# Estimates from a network trained on simulations for real and hypothetical materials (not calculations)

[ML-r2SCAN meta-GGA] AuPdZr (I4mm): reflection dip wavelength λ_dip = 609 nm
[ML-r2SCAN+U shifted to the HSE06 gap] GdCrTeO6 (P-31c): Δn at 589 nm = 0.079